Surrogate-model predictions

## BaAu<sub>2</sub>P<sub>4</sub> (001) covered by CuCl (110)
ML-estimated r²SCAN+rVV10 results
work of separation (WoS): 0.77 J/m2

## Cd (0001)/Zr-ended orthorhombic perovskite-structured CaZrO<sub>3</sub> (010)
ML-estimated r²SCAN+rVV10 results
remark: this method failed a lab check: a work of adhesion's change between two substrates
interfacial cleavage energy: 0.68 J/m2